Learned estimates of DFT results for real and hypothetical materials (not first-principles results)

Calculations on a HoAs(100) [Fm-3m]/NbFeSb(100) [F-43m] stack with ML-r2SCAN+rVV10 with HSE06 band edges (remark: this method failed a lab check; 4f levels left out) yield an E_c − E_F at the interface of 0.61 eV.
With ML-r2SCAN+rVV10, we obtain for NaHo6Lu2AgO13 (P1) a hole effective mass of 5.7 m_e.